Surrogate-model predictions

When the tetragonal Ta2Se(001)/orthorhombic SrSn(010) interface is calculated with estimated r2SCAN+rVV10, the work of separation is 0.7 J m⁻².
We ran estimated r2SCAN+rVV10 on the cubic GaP(110)/trigonal BaSb2O6(10-11) interface and found that its work of separation is 0.9 J m⁻².
When the hexagonal NbN(10-10)/tetragonal SnO(001) interface is calculated with estimated r2SCAN+rVV10 (remark: this method failed a lab check: work of separation), the work of separation is 0.4 J m⁻².
When the hexagonal Nb3Te4(10-10)/fcc Rh(100) interface is calculated with estimated r2SCAN+rVV10, the work of separation is 2.6 J m⁻².
We ran estimated r2SCAN+rVV10 on the Mo-terminated Mo3Si(001) (A15 structure)–Pt(111) interface (remark: this method has passed no lab check, and failed one on pairs that react) and found that its work of separation is 4.5 J m⁻².
We ran estimated r2SCAN+rVV10 on Pm-3m TiIr3(110) on Fm-3m Ir(111) and found that its work of separation is 5 J m⁻².
When the rhombohedral Bi(0001)/β-Ta2N(0001) interface is calculated with estimated r2SCAN+rVV10, the work of separation is 1.6 J m⁻².
When F-43m GaAs(110) on R-3m Bi2Se3(0001) is calculated with estimated r2SCAN+rVV10, the work of separation is 0.2 J m⁻².
When the hexagonal WC(11-20)/hexagonal Ru(10-11) interface is calculated with estimated r2SCAN+rVV10, the work of separation is 6.2 J m⁻².
We ran estimated r2SCAN+rVV10 on P63/mmc Cd(10-10) on Pm-3m CsAu(110) (remark: this method failed a lab check: work of separation) and found that its work of separation is 0.7 J m⁻².
We ran estimated r2SCAN+rVV10 on P4/nmm Ta2Se(001) on I4/mmm Pr2O2Te(103) (remark: this method failed a lab check: work of separation) and found that its work of separation is 0.5 J m⁻².
When the fcc Pd(111)/rhombohedral KDyS2(10-14) interface is calculated with estimated r2SCAN+rVV10 (remark: this method failed a lab check: work of separation), the work of separation is 1.5 J m⁻².
We ran estimated r2SCAN+rVV10 on P4132 Mo3Al2C(110) on P21/m TaSe3(001) and found that its work of separation is 1.9 J m⁻².
We ran estimated r2SCAN+rVV10 on the CaWO4(001) (scheelite structure)–Be(0001) interface (remark: this method failed a lab check: a work of adhesion's change between two substrates) and found that its work of separation is 0.5 J m⁻².
We ran estimated r2SCAN+rVV10 on P63/mmc Cd(0001) on P63/mmc AuSn(10-10) and found that its work of separation is 1 J m⁻².
We ran estimated r2SCAN+rVV10 on the cubic YP(100)/cubic LaPt2(110) interface and found that its work of separation is 2.1 J m⁻².
We ran estimated r2SCAN+rVV10 on I4/mcm Mo5Ge3(100) on P6/mmm YCu5(10-10) and found that its work of separation is 2.4 J m⁻².
We ran estimated r2SCAN+rVV10 on the Zr-terminated SrZrO3(010) (orthorhombic perovskite structure)–Au(001) interface (remark: this method failed a lab check: a work of adhesion's change between two substrates) and found that its work of separation is 1 J m⁻².
When P4/mmm PdHg(101) on P63/mmc MnAs(10-10) is calculated with estimated r2SCAN+rVV10, the work of separation is 1.5 J m⁻².
We ran estimated r2SCAN+rVV10 on the rock-salt ThSe(100)/cubic Si(100) interface (remark: this method failed a lab check: work of separation) and found that its work of separation is 1.7 J m⁻².
When the cubic PdCu3(100)/rhombohedral LaAlO3(01-12) interface is calculated with estimated r2SCAN+rVV10 (remark: this method failed a lab check: work of separation), the work of separation is 1.4 J m⁻².
We ran estimated r2SCAN+rVV10 on the tetragonal CuGaSe2(101)/orthorhombic BeSiN2(010) interface and found that its work of separation is 1.1 J m⁻².
When the cubic TbHg(110)/cubic SnF3(110) interface is calculated with estimated r2SCAN+rVV10 (remark: this method failed a lab check: work of separation), the work of separation is 2.8 J m⁻².
We ran estimated r2SCAN+rVV10 on the hexagonal LaZn5(0001)/rhombohedral PdCoO2(01-15) interface and found that its work of separation is 3 J m⁻².
We ran estimated r2SCAN+rVV10 on Pm-3m TiRe(110) on R-3m KErS2(0001) (remark: this method failed a lab check: work of separation) and found that its work of separation is 0.4 J m⁻².
We ran estimated r2SCAN+rVV10 on the MoSi2-type TaNi2(112)/tetragonal FePt(001) interface and found that its work of separation is 5.1 J m⁻².
When the trigonal SiTe2(10-10)/trigonal Ti2O(01-11) interface is calculated with estimated r2SCAN+rVV10, the work of separation is 2 J m⁻².
We ran estimated r2SCAN+rVV10 on the orthorhombic Ti3B4(001)/TiSi2(010) [Cmcm] interface and found that its work of separation is 3.4 J m⁻².
We ran estimated r2SCAN+rVV10 on the rhombohedral RbNdS2(10-14)/rhombohedral CaPdF6(01-12) interface and found that its work of separation is 1.1 J m⁻².
When the tetragonal WSi2(001)/cubic SnF3(100) interface is calculated with estimated r2SCAN+rVV10 (remark: this method failed a lab check: work of separation), the work of separation is 0.9 J m⁻².
We ran estimated r2SCAN+rVV10 on P63/mmc Re(10-10) on Amm2 BaTiO3(010) (remark: this method failed a lab check: work of separation) and found that its work of separation is 1.5 J m⁻².
When P6/mmm ThIr5(0001) on Pnnm PtGe2(101) is calculated with estimated r2SCAN+rVV10, the work of separation is 3.7 J m⁻².